Surrogate-model predictions

α-quartz silicon dioxide [P3_221, trigonal], fluorine–iron complex (F_i–Fe_i) | estimated HSE06 hybrid DFT | binding energy of the complex (p-type limit, EF = Ev, positive means attraction): 0.04 eV
β-silicon nitride [P6_3/m, hexagonal], gallium–lithium complex (Ga_Si–Li_i) | ML-estimated HSE06 hybrid DFT | binding energy of the complex ((Ga_Si-Li_i) (q = 0) from Ga_Si (q = -1) + Li_i (q = +1), positive means attraction): 0.81 eV
4H-silicon carbide, carbon–copper complex (C_Si–Cu_Si) | ML-estimated HSE06 hybrid DFT | binding energy of the complex (neutral defects, positive means attraction): 0.36 eV
monoclinic gallia, nitrogen–oxygen complex (N_O–O_i) | surrogate HSE06 hybrid DFT | binding energy of the complex ((N_O-O_i) (q = +4) from N_O (q = +3) + O_i (q = +1), positive means attraction): 1.32 eV
zinc-blende gallium antimonide, scandium–tellurium complex (Sc_Ga–Te_Sb) | ML-estimated HSE06 hybrid DFT | binding energy of the complex (neutral defects, positive means attraction): 0.19 eV
zincite (zinc(II) oxide), carbon–molybdenum complex (C_O–Mo_Zn) | ML-estimated HSE06 hybrid DFT | binding energy of the complex (neutral defects, positive means attraction): 2.29 eV
zircon (ZrSiO4), hafnium–lanthanum complex (Hf_Zr–La_Zr) | surrogate HSE06 hybrid DFT | binding energy of the complex ((Hf_Zr-La_Zr) (q = -1) from Hf_Zr (q = 0) + La_Zr (q = -1), positive means attraction): 0.05 eV
WS2 [P63/mmc], Hf migration by the interstitial mechanism, bulk 2H, charge +2 | ML-predicted r2SCAN meta-GGA | migration barrier: 1.49 eV
zinc-blende aluminum arsenide, Va_As-mediated N_As diffusion, q=-2 | ML-r2SCAN meta-GGA | migration barrier: 2.63 eV
MoS2 [P63/mmc], Al migration by the interstitial mechanism, bulk 2H, charge -1 | estimated r2SCAN meta-GGA | migration barrier: 1.23 eV
cuprite dicopper oxide, scandium–iron complex (Sc_Cu–Fe_i) | ML-predicted HSE06 hybrid DFT (remark: shallow levels aren't counted) | (+2/+3) CTL above the VBM: 0.14 eV
rutile SnO2 [P42/mnm], Ti on Sn's site next to a vacancy of Sn | ML-predicted HSE06 hybrid DFT | binding energy of the complex ((Ti_Sn-Va_Sn) (q = -1) from Ti_Sn (q = 0) + Va_Sn (q = -1), positive means attraction): 1.14 eV
HfZrO4 (HZO) [Pc, monoclinic], tantalum–tungsten complex (Ta_Hf–W_Hf), compositionally ordered alloy | ML-HSE06 hybrid DFT | binding energy of the complex ((Ta_Hf-W_Hf) (q = +3) from Ta_Hf (q = +1) + W_Hf (q = +2), positive means attraction): 0.02 eV
alpha-aluminium oxide [R-3c, rhombohedral], silver–lanthanum complex (Ag_Al–La_Al) | estimated HSE06 hybrid DFT | binding energy of the complex ((Ag_Al-La_Al) (q = -2) from Ag_Al (q = -2) + La_Al (q = 0), positive means attraction): 0.29 eV
ferroelectric orthorhombic hafnium dioxide, tungsten–oxygen complex (W_Hf–O_i) | surrogate HSE06 hybrid DFT | binding energy of the complex ((W_Hf-O_i) (q = -1) from W_Hf (q = +1) + O_i (q = -2), positive means attraction): 0.71 eV
Sc2O3 [Ia-3], Cu migration by the interstitial mechanism, bixbyite, charge 0 | estimated r2SCAN meta-GGA | migration barrier: 0.75 eV
zinc-blende indium(III) phosphide, gallium–lithium complex (Ga_P–Li_In) | surrogate HSE06 hybrid DFT | binding energy of the complex ((Ga_P-Li_In) (q = 0) from Ga_P (q = +1) + Li_In (q = -1), positive means attraction): 1.81 eV
α-gallium(III) nitride, carbon–carbon complex (C_N–C_i) | surrogate HSE06 hybrid DFT | binding energy of the complex ((C_N-C_i) (q = +1) from C_N (q = -1) + C_i (q = +2), positive means attraction): 2.91 eV
wurtzite aluminum nitride [P6_3mc, hexagonal], indium–vacancy complex (In_Al–Va_N) | ML-HSE06 hybrid DFT | binding energy of the complex ((In_Al-Va_N) (q = 0) from In_Al (q = 0) + Va_N (q = 0), positive means attraction): 1.17 eV
hexagonal La2O3 [P-3m1], interstitial Cu next to interstitial Fe | surrogate HSE06 hybrid DFT (remark: shallow levels aren't counted) | (-1/+1) CTL above the VBM: 4.5 eV
cubic Y2O3 [Ia-3], Mo on Y's site next to Sb on Y's site | surrogate HSE06 hybrid DFT | binding energy of the complex ((Mo_Y-Sb_Y) (q = +4) from Mo_Y (q = +2) + Sb_Y (q = +2), positive means attraction): -0.63 eV
zircon-type hafnium orthosilicate, boron–tungsten complex (B_Si–W_Si) | ML-HSE06 hybrid DFT (remark: shallow levels aren't counted) | (-2/-1) CTL above the VBM: 6.37 eV
InGaZnO4 [P2/m], Ta on Ga's site next to interstitial vanadium (V, which isn't a vacancy), an ordered alloy | ML-HSE06 hybrid DFT (remark: shallow levels aren't counted) | (+2/+3) CTL above the VBM: 2.1 eV
rutile germanium oxide, indium interstitial migration, q=+3 | ML-r2SCAN meta-GGA | migration barrier: 0.64 eV